Values estimated by a neural network for materials that may not exist (not calculations)

Compound	Space group	System	Theory	Remark	Result
Rb2Ca3Si3O10	C2/c	at 300 K	ML-DFT-r2SCAN	-	lattice thermal conductivity (c) 2.08 W/(m K)
TaGaSi	P-62m, No. 189	-	ML-DFT-r2SCAN	-	formation energy with spin-orbit coupling -0.24 eV/atom
NaLiCaBr4	Imma	-	ML-r²SCAN with spin–orbit coupling	-	valence spin splitting 0.00 meV
Sr(001) on Hf-ended SrHfO3(010) (orthorhombic perovskite structure)	-	-	ML-r²SCAN+rVV10	this method failed a lab check	work of adhesion (at most twice the metal's surface energy) 0.87 J/m²
hexagonal C (0001) deposited on SrS (100)	-	-	ML-r²SCAN+rVV10 with HSE06 band edges	this method failed a lab check	hole barrier 0.71 eV
ZrPt5P	P4/mmm	-	ML-DFT-r2SCAN	-	unscreened plasma energy of free electrons 3.17 eV
Ca12Cr4InN3O15	C2/c, No. 15	-	ML-r²SCAN+rVV10	-	largest atomic moment 2.12 μB
Ca6Mg2As2Te5	R-3m, No. 166	temp. 300 K	ML-r²SCAN+rVV10	-	lattice thermal conductivity in 100 nm grains 2.32 W/(m K)